Machine-learning estimates, not calculations

Within estimated HSE06, a nearest-neighbor pair of Sn in place of one Si atom and an Au_Si substitution in diamond cubic Si in Fd-3m is found to have a binding energy (attraction positive) for Au_Si(-1) + Sn_Si(0) → Au_Si–Sn_Si(-1) of 0.23 eV.
Within estimated HSE06, K in place of one Ga atom paired with Zn substituting for Ga in hexagonal GaN (remark: shallow levels aren't counted) is found to have a ε(-1/-2) referenced to the valence band edge of 1.54 eV.
Within ML-HSE06, one Mg atom in place of a host Si atom next to one Zn atom in place of a host Si atom in β-Si3N4 is found to have a binding energy (positive if they attract) (Mg_Si(-1) + Zn_Si(-1) → Mg_Si–Zn_Si(-2)) of 0.04 eV.
The Ni interstitial as a nearest neighbour of Ga on the Sn sublattice in rutile SnO2 in P42/mnm was studied in surrogate HSE06 (remark: shallow levels aren't counted), where its +1/0 level relative to the VBM equals 2.43 eV.
A single Sc atom replacing Al adjacent to the Be_Al substitutional defect in wurtzite AlN in P63mc was studied in estimated HSE06, where its binding energy (attraction positive) for Be_Al(0) + Sc_Al(0) → Be_Al–Sc_Al(0) equals 0.12 eV.
Within surrogate HSE06, Ga on Ge's site next to Mg on Ge's site in rutile GeO2 is found to have a binding energy (positive if they attract) (Fermi level at the conduction band's bottom) of -0.84 eV.
Within ML-HSE06, Cu at an Al site next to Fe at an Al site in alpha-Al2O3 (remark: shallow levels aren't counted) is found to have a thermodynamic charge transition level (+3/+2) from the valence band of 0.01 eV.
Ga replacing a Zr atom next to interstitial Cr in HfZrO4 in Pc (an ordered alloy) was studied in ML-HSE06, where its complex binding energy with E_F at mid-gap equals 1.14 eV.